ML estimates for real and hypothetical materials (not simulated directly)

## trigonal CaPd(PO₄)₂ (P3̄, #147)
ML-r2SCAN results
modulus of rigidity (G): 43.0 GPa